Surrogate-model predictions for real and hypothetical materials (not calculations).

Formula, Space group, Case, Functional, Remark, Result
tetragonal Ca2Cu2P2Au3, P4/mmm, -, ML-r²SCAN, -, plasma energy ħω_p 4.21 eV
W86Sr14 metallic glass (at.%), -, -, ML-r²SCAN, a learned potential made the glass, density (d) 13.87 g/cm³
rhombohedral Ba6RhPd2Au, R3, -, ML-r²SCAN, -, plasma energy ħω_p 1.91 eV
rhombohedral PdNi3, R-3m, (10-17) slab, ML-r²SCAN, -, work function Φ 4.77 eV
trigonal Zr9Nb7As12N6, P-31m, (2-1-13) slab, ML-r²SCAN, -, E_surf 1.22 J m-2
InxAl1−xP (x = 0.8125)–AlxGa1−xSb (x = 0.6875) heterointerface grown on InP(110), -, -, ML-HSE06 + SOC, this method failed a lab check, hole barrier from the first layer into the second layer -1.13 eV
interface between amorphous Si0.7Y0.3O1.85 and 4H-SiC, -, -, ML-r2SCAN with hybrid band edges, a learned potential made the glass; this method failed a lab check, electron barrier height 2.11 eV
hexagonal Pd2SrGa, P63/mmc, (0001) slab, ML-r²SCAN, -, E_surf 0.84 J m-2
"Immm Rb2PtS2(001) on Fd-3m Si(111), fit 4", -, -, ML-r2SCAN+rVV10 with HSE06 band edges, -, hole barrier from the film into the substrate -0.06 eV
face-centered cubic Pt, -, Ru as a dilute alloying solute, ML-r²SCAN, -, E_sol relative to the pure solute element -0.08 eV
tetragonal Ag3AlSb2, P4/nmm, -, ML-r²SCAN, -, bulk modulus B0 70 GPa
orthorhombic Sr2ZnO3, Pnma, -, ML-r²SCAN, -, formation enthalpy -2.54 eV/atom
LaTiPd6, P4/mmm, -, ML-r²SCAN, -, formation enthalpy -0.71 eV/atom
Ti(0001) (P63/mmc)/BaTiO3(11-20) (R3m), -, -, ML-r2SCAN+rVV10 with HSE06 band edges, this method failed a lab check, n-type Schottky barrier 0.20 eV
a-Ge16Sb35S49 (at.%), -, -, ML-r2SCAN with HSE06's shift, a learned potential made the glass; this method failed a lab check, estimated band gap energy by the Tauc method 0.99 eV
Ta2Ni on Ge(110), -, -, ML-r²SCAN, -, interface energy 0.73 J m-2